amorphous As13Ge37Se22Te28
functional: ML-r2SCAN with HSE06's shift
remark: a learned potential made the glass; this method failed a lab check
predicted Tauc gap energy ET: 0.66 eV

Ta9Ge (11-26) (R-3m, rhombohedral)
functional: ML-DFT-r2SCAN
electron work function: 3.92 eV

CaAl6Si4C9 (C2/c, monoclinic)
functional: ML-HSEsol
predicted bandgap energy: 2.11 eV

Y5Sb7Pd3Ru3 (11-20) (R3m, rhombohedral)
functional: ML-BEEF-vdW, on RPBE's structures
energy of adsorption Ead of oxygen at the BEEF-vdW level: -1.18 eV

YNi2Sn (331) (Fm-3m, cubic)
functional: ML-DFT-r2SCAN
electron work function: 3.24 eV

Ac4Ti3O12 (110) (I4/mmm, tetragonal)
functional: ML-DFT-r2SCAN
surface energy σ: 1.18 J m⁻²

amorphous In73Si22Zn5 oxide
functional: ML-r2SCAN+rVV10
remark: a learned potential made the glass
modulus of elasticity in tension: 97 GPa

CdLu2O4 (112) (I-4, tetragonal)
functional: ML-DFT-r2SCAN
E_vac − E_VBM: 5.39 eV

KCrP2O5S2 (C2, monoclinic)
functional: ML-DFT-HSE06
remark: without LO-TO splitting
top zone-centre optical mode: 1246 cm-1

HfMnGe (P-62m), (10-10) surface
functional: ML-DFT-r2SCAN
electron work function: 3.93 eV

CuAl2 contact on GaAs(001)
functional: ML-DFT-r2SCAN
energy per unit interface area: 0.84 J m⁻²

VS2/single-layer MoSi2N4 junction
functional: ML-r2SCAN+rVV10
rigid work of separation: 0.32 J m⁻²

C7H6N4S3 (P21)
functional: ML-DFT-r2SCAN
mh*: 5.5 m₀

non-crystalline B0.6Al0.19Zr0.18Si0.03OxNy (N/(N+O) = 0.38)
functional: ML-r2SCAN+rVV10
remark: a learned potential made the glass
modulus of elasticity in tension: 101 GPa

Mo2O3 (0001) (R-3c, rhombohedral)
functional: ML-DFT-r2SCAN
surface energy σ: 1.92 J m⁻²

Al0.8Nd0.2O1.5 on single-layer WS2
functional: ML-r2SCAN with hybrid band edges
remark: a learned potential made the glass; this method failed a lab check; 4f levels left out
conduction-band offset ΔEc (insulator relative to the semiconductor): 2.33 eV

Ti3C2Cl2/single-layer WSSe (Se side down) junction
functional: ML-r2SCAN+rVV10
rigid work of separation: 0.29 J m⁻²

In0.125Al0.875Sb/Al0.1875Ga0.8125As on InAs(001)
functional: ML-HSE06 with spin–orbit coupling
remark: this method failed a lab check
conduction band offset of the second layer with respect to the first layer: -0.96 eV

La4Se (Cmce)
functional: ML-DFT-r2SCAN
plasma energy ħω_p: 2.27 eV

YPd2Ga2 (P2_1/m, monoclinic)
functional: ML-DFT-r2SCAN
modulus of rigidity: 25.1 GPa

CoAl3 (102) (P2/m, monoclinic)
functional: ML-DFT-r2SCAN
surface energy σ: 1.55 J m⁻²

Si1−xGex (x = 0.90625)/In0.1875Al0.8125P0.875Sb0.125 heterostructure (substrate: GaAs(001))
functional: ML-HSE06 with spin–orbit coupling
remark: this method failed a lab check
valence band offset of the first layer with respect to the second layer: 1.08 eV

BeMgGe2As4 (I-42m, tetragonal), Be vacancy
functional: ML-r2SCAN with HSE06 band edges
remark: further charges may be stable
(0/−) acceptor level above the valence band: 0.23 eV

Ag(100)/single-layer GeS junction
functional: ML-r2SCAN+rVV10
rigid work of separation: 0.82 J m⁻²